Estimates, from a fitted model

# ML-estimated energy of formation [eV/atom]
SiAg2GeS4, -0.49
Ta21Pd8, -0.20
manganese diantimonide (Pnnm), -0.13
Mn6N1.62C3.78, -0.18
barium nitride (Ia-3), -0.66
In0.24Ga0.76N (P6_3mc), -0.55
NiFeO2, -1.4
HgNCl4, -0.19
CeCClO2 (P2_1/m), -2.5
europium(III) bromide, -2.0
Ag3YO2, -1.5
Ti2Zn3O7, -2.5
Y3BrO4, -3.7
Au5Sb2, -0.02
Nd4VBiO10, -3.1
K2H2SO5 (P2_1), -1.8